Machine-learning estimates, not calculations

At the ML-predicted r2SCAN level, Sn atom at an interstitial site in charge state +4 in Y3Al5O12 [Ia-3d] (garnet) shows a diffusion barrier of 1.67 eV.

At the ML-HSE06 hybrid DFT level, a hafnium substitutional on aluminum paired with a vanadium interstitial in 2H-aluminium nitride shows a pair binding energy (Hf_Al⁰ + vanadium_i⁰ -> (Hf_Al-vanadium_i)⁰, > 0 is attractive) of 1.47 eV.

According to ML-predicted HSE06, the nearest-neighbour configuration of the Na-on-In substitution and Re on the In sublattice in zinc-blende InP has a binding energy of the pair in charge state -1 of 0.73 eV.

According to ML-predicted HSE06, interstitial Li beside F substituting for O in α-quartz SiO2 [P3221] (remark: shallow levels aren't counted) has a thermodynamic 0/-2 level above the valence band of 7.66 eV.

At the ML-estimated HSE06 level, a single Re atom replacing C with one N atom in place of a host Si atom as its nearest neighbour in 4H-SiC shows a complex binding energy with E_F at mid-gap of 2.29 eV.

According to ML-HSE06, a complex of titanium at a germanium site and an extra, interstitial manganese atom in diamond-cubic Ge [Fd-3m] (remark: shallow levels aren't counted) has a +2/+1 charge-state transition energy above the VBM of 0.23 eV.

According to surrogate HSE06, a complex of B substituting for Ga and substitutional Cl on the O sublattice in β-Ga2O3 has a binding energy of the neutral pair of 0.84 eV.

According to estimated HSE06, La on Mg's site next to Ti on Mg's site in rock-salt MgO (remark: shallow levels aren't counted) has an energy of the +3/+2 transition above the valence band top of 2.68 eV.